Estimates, from a fitted model

Columns: ML-estimated nanoindentation hardness [GPa]; ML-estimated atomic volume [Å³]; ML-estimated Debye temperature Θ_D [K]; ML-estimated formation enthalpy [eV/atom]; ML-estimated bulk modulus [GPa]
ScC2: 7.8, 11.4, 540, -0.29, 125
CaAlCuTe4: 1.89, 29, 170, -0.74, 33.6
Ag12Sb4S13: 1.13, 22, 130, -0.21, 27.3
Co1.8Cr0.2FeGe: 6.1, 11.8, 410, -0.21, 204
LuMgPd [No. 62]: 4.21, 21, 210, -0.69, 78
Y2Cr2B25: 31.6, 8.3, 1000, -0.33, 209
Cr2AuO: 5.4, 12.9, 290, -0.90, 150
Mg3Cr5 [P63/mcm]: 3.85, 15.4, 430, 0.10, 90
Ni6Sn2.3P0.7: 4.82, 13.1, 280, -0.30, 158
ZrLa6: 0.58, 35, 150, -0.04, 29.4
Hf0.61Y0.39Te2: 1.32, 31, 170, -1.10, 28.4
Ba2Ca2Sb2Se: 1.96, 35, 210, -1.48, 34.9
RuGe2: 7.3, 15.3, 440, -0.27, 169
Ta0.8Mn2.2: 8.8, 13.1, 380, -0.14, 167
Li2Cu3Se4 [No. 69]: 1.26, 18.7, 220, -0.56, 47.0
Te3Si [I4/mcm]: 1.10, 33, 150, -0.10, 18.3
Fe5GeB2: 11.1, 10.2, 510, -0.23, 188
Ni5Ge: 3.91, 11.2, 410, -0.20, 191
AgH2PO4 [No. 122]: 1.94, 11.0, 270, -1.55, 44.5
Ca2FeAlAsS3: 3.33, 20, 320, -1.47, 61
Mg6P: 2.09, 22, 400, -0.23, 45.1
Mo0.5Ta0.5: 4.24, 16.6, 320, -0.19, 230
TaHfVZrNb: 3.91, 19.2, 210, -0.08, 126
Ir0.0246Ti0.7954Ta0.1Al1.08 [P4/mmm]: 4.33, 16.3, 490, -0.41, 116